Formula	Space group	System	Functional	Remark	Result
tetragonal Au5Pt4Si	P4/m	(211) surface plane	ML-DFT-r2SCAN	-	E_vac − EF 5.33 eV
Cu3Au(111) on ScPO4(100) (zircon type)	-	-	ML-r2SCAN+rVV10 with HSE06 band edges	-	ΦBn 2.20 eV
monoclinic BaC4Sc8	P2_1/m	-	ML-DFT-r2SCAN	-	elastic shear modulus 31.9 GPa
YbNi	Pnma	-	ML-DFT-r2SCAN	-	plasma energy 2.49 eV
a-SiO2/a-HfO2 (oxide layer: 75% Tl + 25% Mg)	-	-	ML-DFT-r2SCAN	a learned potential made the glass; this method failed a lab check; the HfO2 is largely crystalline	threshold voltage shift ΔVth -1.049 V
CoGa3 on InAs(110)	-	-	ML-DFT-r2SCAN	-	interface energy 0.82 J m-2
HfSi deposited on O-terminated diamond(001)	-	-	ML-r2SCAN with HSE06 band edges	this method failed a lab check	ΦBn 3.14 eV
YNb2B3	Cm	-	ML-DFT-PBEsol	-	room-temperature resistivity 30.4 μΩ cm
tetragonal N4VZn3Zr3	P4/mmm	(101) surface plane	ML-DFT-r2SCAN	-	E_surf 1.50 J m-2
Sb36S47Se17 glass	-	-	ML-r2SCAN+D3	a learned potential made the glass	ΔEf -0.18 eV atom⁻¹
45.4GeO2–34.6TiO2–8.1Bi2O3–11.9SrO glass (mol%)	-	-	ML-r2SCAN+rVV10	a learned potential made the glass	density ρ 4.86 g/cc
W	Im-3m	dilute Sb solute	ML-DFT-r2SCAN	-	solution energy E_sol (elemental solute reference) 2.21 eV